Estimates for ideal, clean interfaces

orthorhombic V<sub>3</sub>B<sub>4</sub>(001)/orthorhombic Na<sub>2</sub>PtO<sub>2</sub>(011) interface | ML-estimated r2SCAN+rVV10 (remark: this method failed a lab check: work of separation) | work of separation W<sub>sep</sub>: 1.31 J m-2
Co(0001)/N-ended Ti<sub>3</sub>AlN(111) interface | ML-estimated r2SCAN+rVV10 (remark: this method has passed no lab check, and failed one on pairs that react) | work of separation W<sub>sep</sub>: 3.69 J m-2
cubic ScPt<sub>3</sub>(110)/tetragonal MnIr(110) interface | ML-estimated r2SCAN+rVV10 | work of separation W<sub>sep</sub>: 4.6 J m-2
cubic LaMg<sub>2</sub>(110)/hexagonal HfB<sub>2</sub>(10-11) interface | ML-estimated r2SCAN+rVV10 | work of separation W<sub>sep</sub>: 2.79 J m-2
Cmcm ZrSi2(010) on P4/nmm ThOTe(001) | ML-estimated r2SCAN+rVV10 (remark: this method failed a lab check: work of separation) | work of separation W<sub>sep</sub>: 1.18 J m-2
fcc Pb(111)/tetragonal TiSb<sub>2</sub>(101) interface | ML-estimated r2SCAN+rVV10 | work of separation W<sub>sep</sub>: 1.04 J m-2
fcc Au(110)/orthorhombic Ba<sub>3</sub>P<sub>4</sub>(010) interface | ML-estimated r2SCAN+rVV10 (remark: this method failed a lab check: work of separation) | work of separation W<sub>sep</sub>: 1.5 J m-2
cubic TiNiSn(100)/tetragonal BaCu<sub>2</sub>O<sub>2</sub>(001) interface | ML-estimated r2SCAN+rVV10 | work of separation W<sub>sep</sub>: 2.1 J m-2
F-43m GaSb(110) on P42/mnm MgH2(100) | ML-estimated r2SCAN+rVV10 | work of separation W<sub>sep</sub>: 0.64 J m-2
orthorhombic AlO<sub>2</sub>H(100)/cubic SiGe(110) interface | ML-estimated r2SCAN+rVV10 | work of separation W<sub>sep</sub>: 0.3 J m-2
cubic V<sub>3</sub>Sn(100)/cubic BAs(100) interface | ML-estimated r2SCAN+rVV10 (remark: this method failed a lab check: work of separation) | work of separation W<sub>sep</sub>: 3.08 J m-2
AlB2-type ThNi<sub>2</sub>(0001)/cubic GaAs(111)B interface | ML-estimated r2SCAN+rVV10 (remark: this method failed a lab check: work of separation) | work of separation W<sub>sep</sub>: 3.08 J m-2
antifluorite K<sub>2</sub>S(111)/tetragonal BaTe<sub>3</sub>(101) interface | ML-estimated r2SCAN+rVV10 | work of separation W<sub>sep</sub>: 0.32 J m-2
antiperovskite Ti<sub>3</sub>AlN(100)/rock-salt MgO(100) interface | ML-estimated r2SCAN+rVV10 (remark: this method failed a lab check: work of separation) | work of separation W<sub>sep</sub>: 2.4 J m-2
hexagonal Y<sub>5</sub>Ge<sub>3</sub>(10-10)/orthorhombic FeAl<sub>3</sub>Si<sub>2</sub>(110) interface | ML-estimated r2SCAN+rVV10 | work of separation W<sub>sep</sub>: 2.47 J m-2
L12 NbRh<sub>3</sub>(100)/cubic ZnS(110) interface | ML-estimated r2SCAN+rVV10 (remark: this method failed a lab check: work of separation) | work of separation W<sub>sep</sub>: 2.28 J m-2